* largely disordered Re3Ca on an a-Al2O3 substrate: ML-DFT (r2SCAN) (remark: a learned potential made the glass) work of separation W_sep without relaxation 3.7 J/m^2
* NaSi2P3 in C2/c, Se(P): ML-r2SCAN+rVV10 with HSE06 band edges (remark: further charges may be stable) (0/-) acceptor level above the valence band 1.6 eV
* Zn6MgLa5 in Immm: ML-DFT (r2SCAN) modulus of rigidity (G) 23 GPa
* Pt3GaSi4 in Pm: ML-DFT (r2SCAN) plasma frequency ωp 4.4 eV
* Sn2Cu4BaTe11(010) surface in Pnma: ML-DFT (r2SCAN) H adsorption energy (r2SCAN) 0.2 eV
* Cd0.75Mg0.25Te/Cd0.8125Mg0.1875Te interface on a (110) CdTe substrate: ML-HSE06 + SOC (remark: this method failed a lab check) conduction band lineup (Cd0.8125Mg0.1875Te measured from Cd0.75Mg0.25Te) -0.1 eV
* glassy SrAlSiON (15.9 at.% Sr, 15.5 at.% Al, 12.8 at.% Si, 38 at.% O and 17.9 at.% N): an ML model of a learned potential specific mass 3.5 g/cm^3
* InTaO4 in Pnna, (010) surface: ML-DFT (r2SCAN) H adsorption energy (r2SCAN) 0.1 eV